Estimates from a network trained on simulations (not first-principles results)

Ti4CoIr [P4/nbm]
functional: ML-r2SCAN
resistivity times mean free path along worst axis: 23.3 ×10⁻¹⁶ Ω m²